Surrogate-model predictions

* MoS2, Sb(i) in the -1 charge state, bulk 2H: estimated r2SCAN migration barrier 0.97 eV
* wurtzite GaN, mobile interstitial Cr in the 0 charge state: surrogate r2SCAN migration barrier 1.69 eV
* NiSi, Se on Si moving with a neighbouring V_Si, orthorhombic: ML-r2SCAN diffusion barrier 1.64 eV
* C, Cu_C with a neighbouring V_C, q = +1, diamond-cubic: surrogate HSE06 migration energy 7.03 eV
* GaP (F-43m), interstitial rhenium diffusion, zinc-blende, charge -1: ML-estimated r2SCAN migration energy 1.16 eV
* WSe2, Nb_int(0), bulk 2H: estimated HSE06 hopping barrier for long-range diffusion 1.5 eV
* LaAlO3 (R-3c), Sb migration by the interstitial mechanism, rhombohedral, charge +5: estimated r2SCAN energy barrier for diffusion (excluding formation) 2.87 eV
* Y2O3, interstitial B in the -1 charge state, bixbyite: ML-predicted r2SCAN energy barrier for diffusion (excluding formation) 1.78 eV
* BAs, Cd_B bound to a nearest-neighbour B vacancy with charge -2, zinc-blende: ML-predicted HSE06 migration barrier 3.84 eV
* θ-Al2O3, Mo in interstitial configuration [+3]: ML-HSE06 activation energy for migration 1.65 eV
* ZnO (P63mc), Mn migration by the interstitial mechanism, wurtzite, charge +3: estimated HSE06 activation energy for migration 0.93 eV
* GaAs (F-43m), C on As moving with a neighbouring V_As carrying total charge -2, zinc-blende: ML-r2SCAN energy barrier for diffusion (excluding formation) 2.58 eV